Estimated by a model fitted to DFT

Task: estimate the ML-estimated hybrid DFT (HSE06) result for a pair made of Ta incorporated on the Hf sublattice and Zn incorporated on the Zr sublattice in monoclinic ZrHfO4 (Pc) (an ordered alloy).
Answer: binding energy Eb (neutral defects, energy cost of separating the pair) 4.04 eV

Task: estimate the ML-predicted hybrid DFT (HSE06) result for a pair made of In incorporated on the Si sublattice and P incorporated on the Si sublattice in 4H-SiC.
Answer: binding energy Eb (neutral defects, energy cost of separating the pair) 3.3 eV